Estimated by a model fitted to DFT

interface between aluminum(001) and lithium chloride (110) | ML-r2SCAN+rVV10 (remark: this method failed a lab check: a work of adhesion's change between two substrates) | work of interfacial separation per unit area 0.26 J m⁻²
C2/m TaTe2(20-1) on P4/mbm Nb3Si2(110) | ML-r2SCAN+rVV10 | interface separation energy 1.85 J m⁻²
body-centered cubic niobium(100)/cubic MgAg(100) interface | ML-r2SCAN+rVV10 | interface separation energy 3.37 J m⁻²
Fm-3m ScSe(100) on I41md NbAs(001) | ML-r2SCAN+rVV10 | interface separation energy 2.28 J m⁻²
1T-PtTe2(0001)/orthorhombic copper germanide (001) interface | ML-r2SCAN+rVV10 | interface separation energy 1.05 J m⁻²
orthorhombic zinc orthostannate (001) [spinel (100)]/orthorhombic MgTe2O5(110) interface | ML-r2SCAN+rVV10 | interface separation energy 1.24 J m⁻²
P3121 BiPO4(0001) on P-3m1 La2O3(0001) | ML-r2SCAN+rVV10 | interface separation energy 1.01 J m⁻²
half-Heusler LiAlSi(100)/β-ThCl4(001) interface | ML-r2SCAN+rVV10 | interface separation energy 0.73 J m⁻²
cubic YMg(111)/monoclinic molybdenum dioxide (010) interface | ML-r2SCAN+rVV10 | interface separation energy 3.83 J m⁻²
C2/m Ni3Sn4(100) on Cmc21 Bi2GeO5(100) | ML-r2SCAN+rVV10 (remark: this method failed a lab check: work of separation) | interface separation energy 1.26 J m⁻²
orthorhombic AlGaN2(100) [wurtzite (11-20)]/trigonal erbium oxyselenide (0001) interface | ML-r2SCAN+rVV10 | interface separation energy 1.92 J m⁻²
defect chalcopyrite zinc indium selenide (100)/cubic SiGe(110) interface | ML-r2SCAN+rVV10 | interface separation energy 1.11 J m⁻²